Task: estimate the ML-DFT-r2SCAN result for amorphous Zr–Si (65 at.% Zr and 35 at.% Si) (remark: a learned potential made the glass).
Answer: volumetric mass density 5.78 g/cm³